Task: estimate the ML-r²SCAN result for a neutral O vacancy in LaBiRuO5 (P21/c) (O-rich).
Answer: formation energy 3.19 eV

Task: estimate the ML-r²SCAN+U result for Li1 Mo2 O12 P3 (C2).
Answer: estimated band gap 1.57 eV

Task: estimate the ML-HSE06+SOC result for an In₀.₀₆₂₅Al₀.₅₆₂₅Ga₀.₃₇₅As/Al₀.₅₆₂₅Ga₀.₄₃₇₅As₀.₆₂₅Sb₀.₃₇₅ heterostructure, coherently strained to (001)-oriented InP (remark: this method failed a lab check).
Answer: hole barrier from the first layer into the second -0.26 eV

Task: estimate the ML-r²SCAN result for Ag3 Li1 Pd2 (Cmmm).
Answer: formation energy -0.18 eV per atom